These calculated values have been blurred a little, so none is exact.

Here the energy change on segregation from the bulk for Ga in a void of the film (site 2, with 1 Ti and 5 Si as neighbours) at a contact of amorphous Ti0.50Si0.50 on Si, sample 4 is given by approximate r2SCAN (VASP, relaxed) as about -0.3 eV.
If approximate r2SCAN+rVV10 with HSE06 band edges is used for a SbI₃/SnS heterobilayer, the resulting conduction-band edge of SbI₃ above that of SnS is about -0.88 eV.
For substitutional Al on Ge or Si sites at the Ge/Si₀.₂₅Ge₀.₇₅(001) interface (1.59×10¹⁴ cm⁻²) (remark: the alloy is an ordered stand-in), we find the approximate HSE06 E(solute in Ge) − E(solute in Si₀.₂₅Ge₀.₇₅) to be about -0.12 eV.
Evaluating the migration barrier for 3D percolation for interstitial bromine diffusion in zinc-blende ZnS (q = -1) with approximate r²SCAN gives about 0.0 eV.
This section concerns F on O's site in hexagonal La2O3 (P-3m1), whose charge-state transition level (+1/-1) under the CBM in approximate HSE06 is about 0.8 eV.
Question: For Mg in place of Ge or Si at the interface of Si0.5Ge0.5 on Si(110) (1.19×10¹⁴ per cm²) (remark: another sort of site lies lower; the alloy is an ordered stand-in), what is the E(impurity in Si₀.₅Ge₀.₅) − E(impurity in Si) in approximate r²SCAN? Answer: -0.48 eV.
This section concerns Tc-doped W at 400 K, whose grain boundary segregation free energy in approximate r²SCAN is -0.72 eV.
With approximate HSE06, the highest transition-state energy among solute hops for carbon-vacancy-assisted migration of carbon-site antimony in diamond-cubic C (q = -1) (remark: r2SCAN's barrier changed by -0.91 eV from the smaller supercell to the larger, so it may not be converged in the cell's size) is 10.3 eV.
The approximate HSE06 functional places the charge-state transition level (0/-1) referenced to the VBM for a complex of gallium on the silicon site and gallium on the silicon site in α-quartz SiO₂ at 1.64 eV.
Q: What is the approximate HSE06 highest transition-state energy among solute hops for zinc-vacancy-assisted migration of zinc-site copper in zinc-blende ZnS (q = -2, unpaired electrons: 1)? A: 1.4 eV.
Turning to tantalum-vacancy-assisted migration of tantalum-site titanium in WC-type TaN, the approximate r²SCAN upper bound for the barrier height of long-range 3-D migration amounts to 4.34 eV.
Approximate r²SCAN migration barrier for 3D percolation for gallium-vacancy-assisted migration of gallium-site indium in zinc-blende GaSb (q = -3): 1.8 eV.
Within the approximate r2SCAN with HSE06 band edges approximation, the Schottky barrier height for electrons for TiTe on AlN(0001) (remark: this method failed its lab check) takes the value 1.27 eV.
In the case of nickel-vacancy-assisted migration of nickel-site manganese in fcc Ni, the formation energy of a vacancy from approximate r²SCAN is 1.13 eV.
If approximate HSE06 is used for Si in place of Al, Ga or In at the interface of In0.5Al0.5P on In0.5Ga0.5P(001) (1.55×10¹⁴ per cm²), the resulting interfacial segregation energy relative to bulk In₀.₅Ga₀.₅P is about 0.01 eV.
The approximate r²SCAN value of the migration barrier for 3D percolation for interstitial beryllium diffusion in zinc-blende BAs (q = +2) is about 1.0 eV.
